# Properties predicted by machine learning for real and hypothetical materials (not calculations)

Within ML-r²SCAN, hexagonal Ti4GeBiN2 [P-6m2, #187] is found to have an imaginary part of the dielectric constant due to interband transitions at 5 eV of 9.8.

tetragonal La2MgIr4Sn3 [P-4m2, #115] was studied in ML-r²SCAN, where its imaginary part of the dielectric constant due to interband transitions at 5 eV equals 7.20.

Ca6BAs2 [P-62m] was studied in ML-r²SCAN, where its imaginary part of the dielectric constant due to interband transitions at 5 eV equals 5.55.

Within ML-r²SCAN, cubic Ir3GaC [Pm-3m, #221] is found to have an imaginary part of the dielectric constant due to interband transitions at 5 eV of 11.8.

Ba6Mg23C [Fm-3m] was studied in ML-r²SCAN, where its imaginary part of the dielectric constant due to interband transitions at 5 eV equals 1.54.

Within ML-r²SCAN, Ru6In2CO [Fm-3m] is found to have an imaginary part of the dielectric constant due to interband transitions at 5 eV of 8.8.

tetragonal La14Sc7Al2Si15 [P4/mbm, #127] was studied in ML-r²SCAN, where its imaginary part of the dielectric constant due to interband transitions at 5 eV equals 8.8.

monoclinic Mg2GaAu8 [C2/m, #12] was studied in ML-r²SCAN, where its imaginary part of the dielectric constant due to interband transitions at 5 eV equals 4.50.

Within ML-r2SCAN+rVV10, Rh2O [Cmcm] is found to have an imaginary part of the dielectric constant due to interband transitions at 5 eV of 5.63.

Within ML-r²SCAN, trigonal Dy2AcSe3 [P-3m1, #164] is found to have an imaginary part of the dielectric constant due to interband transitions at 5 eV of 5.71.

Within ML-r²SCAN, monoclinic PtAu2Sn2Bi2 [C2/m, #12] is found to have an imaginary part of the dielectric constant due to interband transitions at 5 eV of 5.29.

Within ML-r²SCAN, LuCu4Ag [F-43m] is found to have an imaginary part of the dielectric constant due to interband transitions at 5 eV of 6.29.

Within ML-r²SCAN, tetragonal Pa5Ni4P4 [I4/m, #87] is found to have an imaginary part of the dielectric constant due to interband transitions at 5 eV of 10.3.

orthorhombic ZrPt5Au6 [Cmmm, #65] was studied in ML-r²SCAN, where its imaginary part of the dielectric constant due to interband transitions at 5 eV equals 6.54.

Within ML-r²SCAN, tetragonal Zr2NbMg2 [P4/mbm, #127] is found to have an imaginary part of the dielectric constant due to interband transitions at 5 eV of 6.57.

tetragonal HfCu2BaB [P4/mmm, #123] was studied in ML-r²SCAN, where its imaginary part of the dielectric constant due to interband transitions at 5 eV equals 5.84.